{"formula": "MgNi(001) [P4/mmm]/orthorhombic SrCaSn(001) contact", "xc": "ML-r2SCAN+rVV10 with HSE06 band edges", "remark": "this method failed a lab check", "electron barrier [eV]": 0.47}
{"formula": "P4/mmm MnPt(110) on I-42m Cu2HgSiTe4(103)", "xc": "ML-r2SCAN+rVV10 with HSE06 band edges", "remark": "this method failed a lab check", "electron barrier [eV]": 0.33}
{"formula": "Fm-3m Cu(100) on I4/mmm Ba2PbO4(001)", "xc": "ML-r2SCAN+rVV10 with HSE06 band edges", "remark": "this method failed a lab check", "electron barrier [eV]": -0.11}
{"formula": "tetragonal MnGa(001)/cubic Co3O4(110) contact", "xc": "ML-r2SCAN+rVV10 with HSE06 band edges", "remark": "this method failed a lab check", "electron barrier [eV]": 1.38}
{"formula": "rhombohedral B13C2(01-12)/monoclinic Sc2Si2O7(110) contact", "xc": "ML-r2SCAN+rVV10 with HSE06 band edges", "remark": "this method failed a lab check", "electron barrier [eV]": 1.69}
{"formula": "hexagonal Re(0001)/rhombohedral B6As(01-12) contact", "xc": "ML-r2SCAN+rVV10 with HSE06 band edges", "remark": "this method failed a lab check", "electron barrier [eV]": 1.35}
{"formula": "cubic HfIr3(110)/orthorhombic Ag2BaSnSe4(010) contact", "xc": "ML-r2SCAN+rVV10 with HSE06 band edges", "remark": "this method failed a lab check", "electron barrier [eV]": 0.90}
{"formula": "tetragonal TaO2(100)/cubic ZnSe(100) contact", "xc": "ML-r2SCAN+rVV10 with HSE06 band edges", "remark": "this method failed a lab check", "electron barrier [eV]": 0.91}
{"formula": "tetragonal TiAlN2(001) [rock salt (100)]/orthorhombic Cs2S3(110) contact", "xc": "ML-r2SCAN+rVV10 with HSE06 band edges", "remark": "this method failed a lab check", "electron barrier [eV]": 0.71}
{"formula": "hexagonal VB2(10-12)/tetragonal HgCdTe2(001) [zincblende (100)] contact", "xc": "ML-r2SCAN+rVV10 with HSE06 band edges", "remark": "this method failed a lab check", "electron barrier [eV]": -0.37}
{"formula": "W(110) [Im-3m]/rhombohedral Sr3P2O8(0001) contact", "xc": "ML-r2SCAN+rVV10 with HSE06 band edges", "remark": "this method failed a lab check", "electron barrier [eV]": 3.85}
{"formula": "orthorhombic MoP2(111)/triclinic In4Sn3O12(001) contact", "xc": "ML-r2SCAN+rVV10 with HSE06 band edges", "remark": "this method failed a lab check", "electron barrier [eV]": -0.41}
{"formula": "tetragonal TiSb2(101)/tetragonal ZnGeAs2(110) contact", "xc": "ML-r2SCAN+rVV10 with HSE06 band edges", "remark": "this method failed a lab check", "electron barrier [eV]": 0.60}
{"formula": "tetragonal RuO2(100)/orthorhombic BaAu2P4(001) contact", "xc": "ML-r2SCAN+rVV10 with HSE06 band edges", "remark": "this method failed a lab check", "electron barrier [eV]": 0.64}
{"formula": "tetragonal NbP(101)/cubic CsH(100) contact", "xc": "ML-r2SCAN+rVV10 with HSE06 band edges", "remark": "this method failed a lab check", "electron barrier [eV]": 0.69}
{"formula": "Im-3m Nb(110) on R-3m Sr2NI(10-11)", "xc": "ML-r2SCAN+rVV10 with HSE06 band edges", "remark": "this method failed a lab check", "electron barrier [eV]": 0.94}
{"formula": "tetragonal V8N(210)/monoclinic B4C(010) contact", "xc": "ML-r2SCAN+rVV10 with HSE06 band edges", "remark": "this method failed a lab check", "electron barrier [eV]": 2.16}
{"formula": "cubic CoSi2(110)/trigonal CuScS2(11-20) contact", "xc": "ML-r2SCAN+rVV10 with HSE06 band edges", "remark": "this method failed a lab check", "electron barrier [eV]": 0.76}
{"formula": "hexagonal CoSn(10-10)/hexagonal WSe2(0001) contact", "xc": "ML-r2SCAN+rVV10 with HSE06 band edges", "remark": "this method failed a lab check", "electron barrier [eV]": 0.58}
{"formula": "monoclinic Nb2Se3(10-1)/trigonal CaZn2As2(0001) contact", "xc": "ML-r2SCAN+rVV10 with HSE06 band edges", "remark": "this method failed a lab check", "electron barrier [eV]": 1.28}
{"formula": "cubic Au(111)/tetragonal Bi2O2Se(112) contact, fit 2", "xc": "ML-r2SCAN+rVV10 with HSE06 band edges", "remark": "this method failed a lab check", "electron barrier [eV]": -0.13}
{"formula": "cubic Co2FeSi(110)/orthorhombic RuAs2(010) contact", "xc": "ML-r2SCAN+rVV10 with HSE06 band edges", "remark": "this method failed a lab check", "electron barrier [eV]": -0.07}
{"formula": "cubic ThTe(100)/tetragonal Nd2O2Te(102) contact", "xc": "ML-r2SCAN+rVV10 with HSE06 band edges", "remark": "this method failed a lab check; 4f levels left out", "electron barrier [eV]": 0.30}
{"formula": "cubic LaMg(110)/tetragonal Ba3In2O6(001) contact", "xc": "ML-r2SCAN+rVV10 with HSE06 band edges", "remark": "this method failed a lab check", "electron barrier [eV]": -0.46}